Output of a DFT surrogate for materials that may not exist (not calculations).

ML-r2SCAN+rVV10 with HSE06 band edges run on KGa3(112)/KMnF3(100) heterojunction finished: valence band offset E_v(KGa3) − E_v(KMnF3) = 2.65 eV
ML-r2SCAN+rVV10 run on single-layer MoS2/IrTe2 interface finished: ideal work of separation (unrelaxed) = 0.30 J/m^2
ML-r2SCAN+rVV10 run on a-Nb28S32Te25Se15 (remark: a learned potential made the glass) finished: formation energy E_f = -0.57 eV/atom
ML-r²SCAN run on amorphous Fe75Ti13B12 (remark: a learned potential made the glass) finished: mass density ρ_m = 7.02 g/cm3
ML-r2SCAN+U run on BaAcCrO4 (space group I4mm, tetragonal) finished: bulk elastic modulus = 136 GPa
ML-r2SCAN+rVV10 run on Bi (space group R-3m, rhombohedral), dilute As impurity finished: impurity solution energy relative to its pure element = 0.29 eV
ML-r²SCAN run on Ni3Bi8Ga (space group Pm-3m), (221) surface finished: specific surface energy = 0.47 J/m^2
ML-r²SCAN run on a-Sc0.61Si0.28Ti0.11O1.499N0.13 (remark: a learned potential made the glass) finished: estimated band gap E_g including band-tail states = 3.02 eV
ML-HSE run on a-As22Te35Se43 (remark: a learned potential made the glass) finished: estimated gap without tail states = 1.63 eV
ML-r2SCAN+rVV10 run on Tb5GeSe5 (space group C2/m), neutral Se vacancy, Se-rich finished: ΔE_f = 4.85 eV
ML-r²SCAN run on Tl2TiTa2WO11 (space group C2/c, monoclinic) finished: hole effective mass m_p* = 1.73 mₑ
ML-r2SCAN+rVV10 run on AgPb5Br12 (space group C2/m, monoclinic) finished: estimated bandgap = 0.18 eV
ML-r²SCAN run on C18H12O14Y2 (space group P-1, triclinic) finished: high-frequency dielectric constant ε_∞ (r2SCAN) = 2.93
ML-r2SCAN with HSE06 band edges run on PdIn/ZnO(0001) stack (remark: this method failed a lab check) finished: Φ_Bn = -0.09 eV
ML-r²SCAN run on Sr5S2Pd (space group Pbam, orthorhombic) finished: ω_p = 1.45 eV
ML-r²SCAN run on Ca3Mg4Cu2 (space group C2/m, monoclinic) finished: room-temperature resistivity = 16.8 μΩ-cm
ML-r²SCAN run on Rb2Sb2(SeO3)3F2 (space group P-1, triclinic) finished: hole effective mass m_p* = 3.11 mₑ
ML-r²SCAN run on amorphous Sn54Ge25Zn21 oxide (remark: a learned potential made the glass) finished: static relative permittivity = 13.1
ML-r²SCAN run on a-SiO2/a-HfO2 interface with Mg–Hg oxide interlayer (cation ratio 75:25) (remark: a learned potential made the glass; this method failed a lab check; the HfO2 is largely crystalline) finished: V_t shift = -0.622 V
ML-r2SCAN+rVV10 run on Bi2Se3O10(100) covered by MnF2(100), fit 3 (remark: this method failed a lab check) finished: work of separation = 0.64 J/m^2
ML-r2SCAN+rVV10 run on a-Si42C26H32 (ρ = 2.086 g/cm³) (remark: a learned potential made the glass) finished: formation energy E_f = 0.12 eV/atom
ML-r2SCAN+rVV10 run on amorphous Ti44Pt26Ge18Ga12 oxide (remark: a learned potential made the glass) finished: formation energy E_f = -2.43 eV/atom
an ML model of a learned potential run on amorphous Al53Si42Mg5 oxide finished: ρ_mass = 2.56 g/cm3
ML-r2SCAN+rVV10 run on ZnSiSb2 (space group I-42d), neutral Sb vacancy, Sb-rich finished: ΔE_f = 2.37 eV
ML-r2SCAN+rVV10 run on hexagonal BN(0001) covered by V3Sn(111) (remark: this method failed a lab check) finished: work of separation = 0.68 J/m^2
ML-r2SCAN+rVV10 with HSE06 band edges run on Cr5B3(001) on KNdS2(10-14) (remark: this method failed a lab check; 4f levels left out) finished: Φ_Bn = 0.41 eV
ML-r²SCAN run on a-SiO2/a-HfO2 interface with Ga–U oxide interlayer (cation ratio 50:50) (remark: a learned potential made the glass; this method failed a lab check; the HfO2 is largely crystalline) finished: V_t shift = -0.028 V
ML-HSE run on a-Sb23Te77 (remark: a learned potential made the glass) finished: estimated gap without tail states = 1.06 eV
ML-r2SCAN+rVV10 run on amorphous 95.3HfO2-4.7Y2O3 (mol%) (remark: a learned potential made the glass) finished: formation energy E_f = -3.75 eV/atom
ML-r²SCAN run on CaAu2Cd5 (space group Immm, orthorhombic) finished: bulk elastic modulus = 61 GPa
ML-r2SCAN+U and HSE06 run on Ra2CoF6 (space group I4/mmm) finished: total (electronic + ionic) dielectric constant = 10.8
ML-r2SCAN+rVV10 run on P63/mmc Ru(10-10) on Pnna GeAsSe(001) (remark: this method failed a lab check) finished: work of separation = 2.30 J/m^2